# Approximate values from a learned model for possibly hypothetical materials (not simulated directly)

At the ML-r²SCAN+rVV10 with HSE06 band edges level, Ca on Ag's site in Ag2InAlSe4 (space group I-4) (in the growth that favours it most) (remark: further charges may be stable) shows an energy of defect formation with the Fermi level at the gap centre of 0.87 eV.